ML-r2SCAN gives monoclinic Cu2 Mg2 Pt5 in C2/m a R(450 nm) of 58 %.

ML-r2SCAN+rVV10 predicts that triclinic Ag8 Ca7 F11 Te7 Yb1 in P-1 has a largest gap in the phonon spectrum of 12 cm-1.

ML-r2SCAN predicts that tetragonal Au3 Ge1 Mn5 Si3 Sr2 in P-42m has a minimum principal-axis bare plasma energy ħω_p,min of 1.4 eV.

ML-r2SCAN predicts that the neutral point defect V_C in tetragonal C29 Mo5 Ta25 in P4 has a change in net spin moment caused by a single vacancy of 0.00 μ_B.